Estimated by a model fitted to DFT

compound & case & functional & binding energy for all-neutral constituents [eV] \\
\hline
β-Ga2O3 & single Sn atom replacing Ga with a single Cd atom replacing Ga as its nearest neighbour & ML-predicted HSE06 & 3.71 \\